Estimated by a model fitted to DFT

formula & symmetry & system & method & remark & result \\
\hline
LaAlO3 & R-3c & interstitial Fe diffusion, rhombohedral, charge +1 & ML-r2SCAN & - & long-range migration barrier 1.59 eV \\
α-Al2O3 & - & Cu interstitial next to Be occupying one Al site & ML-HSE06 & shallow levels aren't counted & (0/-2) level measured from the valence band maximum 7.64 eV \\
ZnO & P63mc & La on the Zn site paired with a Zn vacancy carrying total charge -1, wurtzite & surrogate r2SCAN & - & migration barrier 1.64 eV \\
baddeleyite-type HfO2 & - & Ba_Hf-C_Hf complex & ML-HSE06 & - & binding energy (Fermi level at the host's own trapped hole's level) 1.05 eV \\
AlN & - & Se on interstitial sites with charge -2, wurtzite & ML-estimated HSE06 & - & migration energy 1.42 eV \\
bulk 2H-MoS2 & - & Be on Mo's site next to P on S's site & surrogate HSE06 & shallow levels aren't counted & E(+1/0) − E_VBM 0.02 eV \\
alpha-quartz SiO2 & P3221 & Ca on Si's site next to interstitial O & surrogate HSE06 & - & binding energy (positive if they attract) (Ca_Si(+1) + O_i(0) → Ca_Si–O_i(+1)) 2.71 eV \\
bixbyite In2O3 & Ia-3 & Y on In's site next to interstitial Fe & ML-estimated HSE06 & shallow levels aren't counted & transition level for +3/+2 relative to the VBM 0.83 eV \\
zinc-blende GaAs & F-43m & Fe on Ga's site next to P on As's site & ML-estimated HSE06 & - & E_B (neutral) 0.13 eV \\
monoclinic ZrO2 & - & nearest-neighbour configuration of Cr at an interstitial site and one Ca atom in place of a host Zr atom & surrogate HSE06 & - & association energy for Ca_Zr(-2) + Cr_i(+3) → Ca_Zr–Cr_i(+1) 1.83 eV \\
A-type La2O3 & - & Ge on La's site next to K on La's site & surrogate HSE06 & - & association energy for Ge_La(+1) + K_La(+1) → Ge_La–K_La(+2) 0.83 eV \\
BAs & - & interstitial Au atom [+1], zinc-blende & ML-HSE06 & - & hopping barrier for long-range diffusion 1.09 eV \\
fluorite CeO2 & - & Ti occupying one Ce site with N at an interstitial site as its nearest neighbour & ML-predicted HSE06 & - & binding energy (positive if they attract) (Ti_Ce(0) + N_i(+5) → Ti_Ce–N_i(+5)) 1.56 eV \\
SiGe, ordered as zinc blende (the real alloy is random) & - & B on Ge's site next to La on Ge's site & estimated HSE06 & - & complex binding energy for total charge +1 0.79 eV \\
beta-Si3N4 & - & Ge_Si-C_i pair & ML-predicted HSE06 & shallow levels aren't counted & E_C − ε(-1/-2) 1.91 eV \\
cubic InP & F-43m & Al on In's site next to Zn on In's site & ML-estimated HSE06 & - & binding energy with pair and constituents neutral -0.03 eV \\
crystalline InGaZnO4, with Ga and Zn ordered in rows & - & Ti on Zn's site next to interstitial Fe & ML-HSE06 & shallow levels aren't counted & ε(+4/+3) − E_V 1.18 eV \\
rutile GeO2 & - & interstitial vanadium diffusion, net charge +5 & ML-estimated DFT (r2SCAN) & - & migration barrier 0.94 eV \\
zinc-blende ZnS & - & nearest-neighbour configuration of one Si atom in place of a host S atom and the Zr_Zn substitutional defect & ML-estimated HSE06 & - & charge-conserving binding energy for Si_S(-2) + Zr_Zn(+1) → Si_S–Zr_Zn(-1) 1.53 eV \\
HfZrO4 & Pc & Al in place of one Hf atom next to In at a Zr site, an ordered alloy & ML-HSE06 & - & equilibrium binding energy at the conduction band's bottom 0.04 eV \\
Cu2O & Pn-3m & Si in interstitial configuration with charge -2, cuprite & ML-r2SCAN & - & migration barrier 0.67 eV \\
β-Ga2O3 & - & interstitial Mn next to interstitial O & ML-predicted HSE06 & shallow levels aren't counted & depth of the +3/+2 level below the CBM 2.95 eV \\
rutile SnO2 & - & Mo replacing a Sn atom next to an extra, interstitial H atom & ML-predicted HSE06 & shallow levels aren't counted & position of the +3/+2 level above the VBM 1.72 eV \\
h-BN & P63/mmc & Al at a B site next to a Ba atom occupying a B site & estimated HSE06 & shallow levels aren't counted & energy of the +1/0 transition above the valence band top 1.76 eV \\